Estimated by a model fitted to DFT

ML-estimated r2SCAN+rVV10 run on RbNdS2(10-14) [R-3m]/ErNiSb(110) [F-43m] finished: work of separation (WoS) = 0.8 J/m^2
ML-estimated r2SCAN+rVV10 run on P63/mcm Ta5N6(10-10) on P41212 SiO2(001) (remark: this method failed a lab check: work of separation) finished: work of separation (WoS) = 3.2 J/m^2
ML-estimated r2SCAN+rVV10 run on K(110) on HfO2(210) (polar orthorhombic hafnia structure) (remark: this method failed a lab check: a work of adhesion's change between two substrates) finished: interfacial cleavage energy = 0.8 J/m^2
ML-estimated r2SCAN+rVV10 run on Hf5Ge3(10-10) [P6_3/mcm]/Hf3AlN(010) [Cmcm] finished: work of separation (WoS) = 4.1 J/m^2
ML-estimated r2SCAN+rVV10 run on Cu3Al(100) [Pmmn]/Zr(10-10) [P6_3/mmc] finished: work of separation (WoS) = 3.4 J/m^2
ML-estimated r2SCAN+rVV10 run on PtGe(011) [Pnma]/TmMg(100) [Pm-3m] finished: work of separation (WoS) = 3.3 J/m^2
ML-estimated r2SCAN+rVV10 run on ErMg(111) [Pm-3m]/ScPt(111) [Pm-3m] finished: work of separation (WoS) = 3.2 J/m^2
ML-estimated r2SCAN+rVV10 run on I41/amd YSi2(001) on P4/mmm MnPt(001) finished: work of separation (WoS) = 4.3 J/m^2